Estimated by a model fitted to DFT

the ZrTe5 (010)/MgPd (111) interface was studied in estimated r²SCAN+rVV10, where its work of separation equals 1.19 J/m². the cubic GeTe (110)/Pb2ZrTiO6 (100) [perovskite (110)] interface was studied in estimated r²SCAN+rVV10, where its work of separation equals 0.85 J/m². the Nb2GaC (0001)/CaTi2O4 (021) interface was studied in estimated r²SCAN+rVV10, where its work of separation equals 3.4 J/m². R-3m PtCoO2(01-12) on Pnma Pt2Ge3(100) was studied in estimated r²SCAN+rVV10, where its work of separation equals 2.21 J/m². Within estimated r²SCAN+rVV10, Pm-3m TmIn3(100) on R-3m TlSbTe2(10-14) (remark: this method failed a lab check: work of separation) is found to have a work of separation of 1.34 J/m². the PdCu3 (100)/Co2MnSn (111) interface was studied in estimated r²SCAN+rVV10, where its work of separation equals 3.64 J/m². P4mm BaTiO3(100) on P43212 Cu2S(101) was studied in estimated r²SCAN+rVV10, where its work of separation equals 0.73 J/m². Within estimated r²SCAN+rVV10, Aem2 Ta3S2(010) on Fm-3m NaCl(100) (remark: this method failed a lab check: work of separation) is found to have a work of separation of 0.21 J/m². Fm-3m Ir(100) on Pm-3m MgAu(111) was studied in estimated r²SCAN+rVV10, where its work of separation equals 3.78 J/m². Within estimated r²SCAN+rVV10, the WSi2 (001)/Hf3Te2 (001) interface is found to have a work of separation of 0.73 J/m². Within estimated r²SCAN+rVV10, the ZnAl2S4 (111)/Nd2O2S (0001) interface is found to have a work of separation of 1.19 J/m². Within estimated r²SCAN+rVV10, the CuGaS2 (103)/Ba2HfS4 (001) interface is found to have a work of separation of 0.7 J/m².